# Learned estimates of DFT results for known or invented materials (not calculations)

[ML-DFT-r2SCAN] CsMg(BF₄)₃ (R3c): formation energy from the elements = -3.31 eV atom⁻¹
[ML-DFT-r2SCAN] MgCu2PdPt5 (P4mm): formation energy from the elements = -0.32 eV atom⁻¹
[ML-DFT-r2SCAN] Ba₅Sc₃Ti₂Ir₅Pd₁₀ (I-4m2): formation energy from the elements = -0.65 eV atom⁻¹
[ML-DFT-r2SCAN] Fe6InGa (P4/mmm): formation energy from the elements = 0.02 eV atom⁻¹